Please note that all values here are machine-learned estimates of the indicated method's results, not actual calculations or measurements. Some random noise has been added.

The value we adopt for the ML-predicted r2SCAN relaxed work of separation (impurity left on the energetically preferred surface) of the interface between Ta(110) and Fe2P-type Pd2Si(10-11) containing H at a dose of 8.2e14 cm^-2 (remark: not checked against measurements) is 2.32 J/m2.
The ML-predicted r2SCAN data give the dopant segregation energy (best interface site relative to the semiconductor interior, negative if the interface is preferred) for the amorphous Sc0.9Si0.1O1.55/Ge(001) interface with an extra Zr atom between lattice sites (remark: an idealized interface; a learned potential made the glass) as -5.88 eV.
We report the ML-predicted r2SCAN+rVV10 work of adhesion (energy per area to part the interface into relaxed surfaces, leaving the impurity where the energy is lower) for the interface between Sn(100) and MnP-type PtSi(111) containing Cl at 1 monolayer coverage (remark: this method has passed no lab check, and failed one on pairs that react) as about 0.6 J/m2.
For rock salt-type LiF(110) coated with Nb(110), with Cl at 1 monolayer coverage at the boundary (remark: this method failed a lab check: a work of adhesion's change between two substrates), the ML-predicted r2SCAN+rVV10 work of adhesion (energy per area to part the interface into relaxed surfaces, leaving the impurity where the energy is lower) is about 0.3 J/m2.
For Sr-ended orthorhombic perovskite-type SrHfO3(101) covered first with P at 13.6 atoms per nm² and then with RuAl(110) (remark: this method failed a lab check: a work of adhesion's change between two substrates), the relaxed work of adhesion at the ML-predicted r2SCAN+rVV10 level of theory is 0.9 J/m2.
This section concerns an interstitial Fe atom and a substitutional Sc atom side by side in silicon, whose pair binding strength (energy by which the neutral pair lies below its separate neutral constituents) in ML-predicted HSE06 is about 2.5 eV.
For SrTiO3 (I4/mcm) containing a single Ru interstitial and a vacant O site as nearest neighbours, the neutral-pair binding energy at the ML-predicted HSE06 level of theory is 2.0 eV.
The entry for a defect pair in zircon, ZrSiO4 with one La atom in place of a host Zr atom next to Cr occupying one Zr site records the ML-predicted HSE06 defect-pair binding energy (all species neutral, positive for attraction) as 0.72 eV.
The short answer is that the ML-predicted HSE06 pair binding energy for a single Pd interstitial and Ni at a site normally held by Cd on neighbouring sites in CdTe (remark: all defects neutral) is about 0.79 eV.
Property: pairwise binding energy; system: the nearest-neighbour configuration of the Li interstitial and Ti occupying one Ge site in germanium (remark: all defects neutral); ML-predicted HSE06 value: 0.81 eV.
The segregation energy (final minus initial energy as the dopant leaves the semiconductor interior for the best interface site) for In occupying one Si site at the plane of contact between Zr5Ge3 and Si(110) (remark: an idealized interface), according to ML-predicted r2SCAN, is -1.02 eV.
The ML-predicted HSE06 prediction for the association energy (energy released on pairing, with all species neutral) of the first-neighbour pair formed by interstitial Fe and the Ru interstitial in Ge is 1.17 eV.
The neutral-state binding energy that ML-predicted HSE06 assigns to 4H-SiC with La at a site normally held by Si sitting right next to one Cu atom in an interstitial position is 3.32 eV.
